Estimates from a network trained on simulations for possibly hypothetical materials (not simulated directly):

Crystal  Symmetry  System  Method  Remark  Result
(CH₃)(H₂S)₇(C₄S₄)₄  P1, No. 1  -  ML-HSE06  -  predicted band gap 0.9 eV
Cr₂SiB₂  P4/mbm, No. 127  (201) face  ML-r2SCAN  -  surface energy 2.2 J/m^2
Y2WCoGe2C  Cm  -  ML-r2SCAN  -  plasma frequency 2.5 eV
Sc4Ge3  I-43d  (100) surface  ML-r2SCAN  -  surface energy 1.5 J/m^2
Ti₂Mn₃Si₅  Pccm, No. 49  -  ML-r2SCAN, quasi-harmonic to first order  -  average linear CTE at 300 K (r2SCAN) 9 ppm/K
Ni₃S₂ (101̄1)/GaAs (110)  -  -  ML-r2SCAN+rVV10 with HSE06 band edges  this method failed a lab check  ΦBn 0.8 eV
Gd₂MgO₄  P6₃/mmc, No. 194  (202̄1) face  ML-r2SCAN  -  ionization potential 5.2 eV
film of Pd (001) on YVO₄ (100)  -  -  ML-r2SCAN+rVV10  this method failed a lab check  W_sep 1.0 J/m^2
Fe₆WS₉O₃  P2₁, No. 4  -  ML-r2SCAN  -  static dielectric constant 11
BeGaAsTe  P3m1, No. 156  As interstitial (Asᵢ)  ML-HSE06  further charges may be stable  trap level Et − Ev (1-/0) 0.7 eV
amorphous 77.1In₂O₃-16.5GeO₂-6.4Ga₂O₃ (mol%)  -  -  ML-r2SCAN  a learned potential made the glass  low-frequency dielectric constant 15
Ba₂Au₃Ga  Pmm2, No. 25  -  ML-r2SCAN  -  shear modulus 15 GPa
Li2TiI6  P-1  -  ML-HSE06  -  predicted band gap 1.6 eV
Si₃₉FeC₃₉As  P1, No. 1  -  ML-r2SCAN  -  bulk modulus B0 220 GPa
Zr₄NiAl₃  Pmm2, No. 25  -  ML-r2SCAN  -  formation energy per atom -0.5 eV per atom
SbIrTcO₆  P3̄1c, No. 163  neutral O-site vacancy (V_O), O-rich limit  ML-r2SCAN  -  formation energy 3.4 eV
Mg₂Te₃  C2/c, No. 15  -  ML-r2SCAN+rVV10  without LO-TO splitting  highest optical phonon frequency at Γ 247 1/cm
TaIr on Ge(111)  -  -  ML-r2SCAN with HSE06 band edges  this method failed a lab check  ΦBn 0.6 eV
FeBe₃  Pm3̄m, No. 221  (221) face  ML-r2SCAN  -  surface energy 2.8 J/m^2
Hf₃Ru₂Ir  P1, No. 1  -  ML-r2SCAN  -  formation energy per atom -0.9 eV per atom
TaPt₄  I4/m, No. 87  -  ML-r2SCAN  -  electrical resistivity at 300 K 37 μΩ-cm
ZrSc₄Al₂AgPd₃  P6₃/mmc, No. 194  -  ML-r2SCAN, quasi-harmonic to first order  -  average linear CTE at 300 K (r2SCAN) 11 ppm/K
amorphous Si96Sr4 oxide  -  -  ML-r2SCAN with HSE06's shift  a learned potential made the glass; this method failed a lab check  predicted Tauc bandgap Eg 7.5 eV
amorphous Hf80La13Ta7 oxide  -  -  ML-r2SCAN with HSE06's shift  a learned potential made the glass; this method failed a lab check  predicted Tauc bandgap Eg 5.3 eV
Sr₄Se₃S  Pmmm, No. 47  at T = 300 K  ML-r2SCAN+rVV10  -  phonon thermal conductivity of the isotopically pure crystal 9 W/(m K)
amorphous 56.2Y₂O₃-26.6ZrO₂-17.2SiO₂ (mol%)  -  -  ML-r2SCAN+rVV10  a learned potential made the glass  ΔEf -3.7 eV per atom
Sc₄RhPt₅  C2/m, No. 12  -  ML-r2SCAN  -  shear modulus 53 GPa
Nd3UO6Cl3  P21  -  ML-r2SCAN+rVV10  -  formation energy per atom -3.4 eV per atom
C4H9CdCl3N2O  P21/c  -  ML-r2SCAN+rVV10  -  formation energy per atom -0.6 eV per atom
PbTiC2  P3m1  (10-12) surface  ML-r2SCAN  -  surface energy 0.6 J/m^2
amorphous 31.6Al₂O₃-38.2ZrO₂-30.3HfO₂ (mol%)  -  -  ML-r2SCAN+rVV10  a learned potential made the glass  Young modulus 148 GPa
amorphous Hf68As32 oxide  -  -  ML-r2SCAN with HSE06's shift  a learned potential made the glass; this method failed a lab check  predicted Tauc bandgap Eg 5.1 eV